Q: What does ML-r2SCAN+rVV10 with HSE06 band edges give for RbN3(112) on top of CaZrO3(010)?
A: The valence-band edge of RbN3 above that of CaZrO3 is 0.0 eV.

Task: estimate the ML-r2SCAN+rVV10 with HSE06 band edges result for PtAs2(100) on top of PbSe(100).
Answer: valence-band edge of PtAs2 above that of PbSe -0.2 eV

Q: What does ML-r2SCAN+rVV10 with HSE06 band edges give for C2/m MnPS3(001) on P21/m V2O5(001)?
A: The valence-band edge of MnPS3 above that of V2O5 is 1.9 eV.

Task: estimate the ML-r2SCAN+rVV10 with HSE06 band edges result for CaNb2O6(010) on top of CdSnAs2(110).
Answer: valence-band edge of CaNb2O6 above that of CdSnAs2 -3.6 eV

Q: What does ML-r2SCAN+rVV10 with HSE06 band edges give for NaCl(100) on top of MoSe2(0001)?
A: The valence-band edge of NaCl above that of MoSe2 is -2.3 eV.

Task: estimate the ML-r2SCAN+rVV10 with HSE06 band edges result for Cu2SiSe3(010) on top of AlAs(110).
Answer: valence-band edge of Cu2SiSe3 above that of AlAs 0.5 eV

Q: What does ML-r2SCAN+rVV10 with HSE06 band edges give for P-3m1 Mg3Nb6O11(11-20) on P63/mmc MoTe2(0001)?
A: The valence-band edge of Mg3Nb6O11 above that of MoTe2 is 0.5 eV.

Task: estimate the ML-r2SCAN+rVV10 with HSE06 band edges result for KCl(100) on top of RbYS2(10-11).
Answer: valence-band edge of KCl above that of RbYS2 -1.9 eV